Estimates from a network trained on simulations for materials that may not exist.

formula  symmetry  theory  result
Bi2KCs2Cl9  P321, trigonal  ML-r2SCAN+rVV10  gap to the next-higher conduction band 0.2 eV
W8In2AlTi4N9  P6_3/mmc, hexagonal  ML-DFT (r2SCAN)  ε2^inter(1.25 eV) 29